Within ML-r2SCAN, YZr5 (Cm) is found to have a formation energy of 0.05 eV per atom. KTiCl5 (C2/c) was studied in ML-r2SCAN, where its formation energy equals -1.99 eV per atom. IrTa(SbO$_{4}$)$_{3}$ (No. 1) was studied in ML-r2SCAN, where its formation energy equals -1.66 eV per atom. CaHgO$_{2}$ (No. 194) was studied in ML-r2SCAN, where its formation energy equals -1.89 eV per atom. Pd$_{2}$SnS$_{5}$ (No. 38) was studied in ML-r2SCAN, where its formation energy equals -0.32 eV per atom. Within ML-r2SCAN, TaOGa$_{2}$ (No. 156) is found to have a formation energy of -0.95 eV per atom. Within ML-HSE06, SrHg$_{3}$O$_{4}$ (No. 139) is found to have a formation energy of -0.80 eV per atom. Rb$_{2}$K$_{2}$HfPo$_{4}$ (No. 195) was studied in ML-r2SCAN, where its formation energy equals -1.02 eV per atom. Within ML-r2SCAN+D4, La4TeH2SeO4 (P-1) is found to have a formation energy of -2.76 eV per atom. Within ML-r2SCAN, Y3Cd2FeRhAu3 (P3m1) is found to have a formation energy of -0.59 eV per atom. Within ML-r2SCAN, Sr$_{3}$ZnAl (No. 12) is found to have a formation energy of -0.13 eV per atom. Within ML-r2SCAN, TiIn$_{3}$Si$_{4}$PtO$_{15}$ (No. 14) is found to have a formation energy of -2.42 eV per atom. Within ML-r2SCAN, Ba$_{3}$Zn$_{2}$O$_{5}$ (No. 12) is found to have a formation energy of -2.32 eV per atom. Within ML-HSE06, Na$_{6}$Cd$_{2}$SiO$_{10}$ (No. 215) is found to have a formation energy of -1.35 eV per atom. Within ML-r2SCAN+U, Cs2AlP3O10 (R3) is found to have a formation energy of -2.66 eV per atom. TiCo$_{4}$B$_{4}$ (No. 137) was studied in ML-r2SCAN, where its formation energy equals -0.40 eV per atom. Within ML-r2SCAN+rVV10, C$_{18}$H$_{20}$Cd$_{2}$Cl$_{10}$O$_{12}$ (No. 2) is found to have a formation energy of -0.60 eV per atom. Mg$_{3}$Mn(BF$_{4}$)$_{8}$ (No. 10) was studied in ML-r2SCAN+rVV10, where its formation energy equals -3.26 eV per atom. Zr$_{2}$Ga$_{3}$ (No. 43) was studied in ML-r2SCAN, where its formation energy equals -0.68 eV per atom. Within ML-HSE06, GdFe$_{3}$O$_{9}$ (No. 44) is found to have a formation energy of -1.42 eV per atom. Within ML-r2SCAN+rVV10, Be2Cd3Se5 (I-4m2) is found to have a formation energy of -0.77 eV per atom. Within ML-r2SCAN, Sc16In6N5 (I4/mmm) is found to have a formation energy of -1.16 eV per atom. Within ML-r2SCAN, RbNbN$_{2}$ (No. 122) is found to have a formation energy of -0.96 eV per atom. BaSrPd$_{2}$ (No. 26) was studied in ML-PBEsol, where its formation energy equals -0.53 eV per atom.